ML estimates for real and hypothetical materials.

Crystal & Space group & System & Functional & Remark & (+1/0) charge transition level above the VBM [eV] \\
\hline
Na$_{2}$W$_{2}$O$_{7}$ & No. 167 & Na vacancy ($\mathrm{V_{Na}}$) & ML-HSE & further charges may be stable & 0.62 \\
BaMo3O10 & P21/c & N on O's site & ML-r²SCAN with HSE06 band edges & further charges may be stable & 1.71 \\